Y5Hf3C8 (R-3m), neutral C vacancy by ML-r2SCAN -> change of the net moment by a vacancy 0.007 μB
Sc5ZnAl4 (P4/mmm) by ML-r2SCAN -> daylight through a 10 nm film 18.7 %
Sr2V12Si7W10Au3 (P1) by ML-r2SCAN -> unscreened plasma energy of free electrons 2.12 eV
Y5PdCa4 (P4/mmm) by ML-r2SCAN -> highest plasma frequency 2.51 eV